Machine-learning estimates for known or invented materials (not first-principles results).

1. Na4TeO5 (Ama2): ML-r2SCAN meta-GGA electronic permittivity by r2SCAN 2.81
2. orthorhombic BiTi$_{8}$O$_{7}$ (010) deposited on tetragonal Ba$_{2}$PbO$_{4}$ (001): ML-r2SCAN+rVV10 (remark: this method failed a lab check) work of separation 2.42 J/m²
3. a-SiO$_{2}$-MgO-Sc$_{2}$O$_{3}$ (30.9 mol% MgO and 14.3 mol% Sc$_{2}$O$_{3}$, balance SiO$_{2}$): an ML model of a learned potential density 2.83 g/cm³
4. TiCu$_{3}$CsSe$_{4}$(101) (P2$_{1}$/m): ML-r2SCAN+rVV10 ionization potential 3.94 eV
5. Y$_{2}$TeS$_{2}$ (Immm): ML-r2SCAN meta-GGA mean lattice thermal conductivity with one isotope of each element at 300 K by the Boltzmann equation in r2SCAN 4.8 W/(m K)
6. KBa2PaSe5 (Immm): ML-r2SCAN+rVV10 hole mass 1.06 m_e
7. Ac$_{3}$CeCs$_{4}$S$_{8}$ (R$\bar{3}$m): ML-HSE06 hybrid DFT predicted band gap 3.19 eV
8. InGaP$_{2}$ (001)/TiNi$_{2}$Ga interface: ML-r2SCAN with HSE06 band edges (remark: this method failed a lab check) electron barrier 0.66 eV
9. a-La$_{0.71}$Si$_{0.29}$O$_{0.84}$N$_{0.54}$: an ML model of a learned potential density 5.50 g/cm³
10. Fr2Pu2NbAtS2Br7 (C2/c): ML-HSE06 hybrid DFT predicted band gap 1.22 eV
11. cubic BAs (111)B on top of tetragonal CuInS$_{2}$ (101): ML-r2SCAN+rVV10 with HSE06 band edges valence offset (film less substrate) 0.63 eV
12. GaMn$_{5}$Se$_{8}$ (F$\bar{4}$3m): ML-r2SCAN meta-GGA predicted band gap 0.00 eV
13. a-Ga$_{2}$O$_{3}$-La$_{2}$O$_{3}$-SiO$_{2}$-Bi$_{2}$O$_{3}$ (30.5 mol% SiO$_{2}$, 22.9 mol% La$_{2}$O$_{3}$ and 14.4 mol% Bi$_{2}$O$_{3}$, balance Ga$_{2}$O$_{3}$): ML-r2SCAN+rVV10 (remark: a learned potential made the glass) Young's modulus 73 GPa
14. Ir(111) on NiGe(210) (MnP structure): ML-r2SCAN+rVV10 (remark: this method failed a lab check) work of separation 3.25 J/m²
15. Mn$_{2}$Mg$_{3}$O$_{6}$ (C2/m): ML-r2SCAN meta-GGA (remark: without LO-TO splitting) top optical phonon 633 cm⁻¹
16. Au$_{3}$WTi$_{4}$ (P4/mmm): ML-r2SCAN meta-GGA shear modulus 46.6 GPa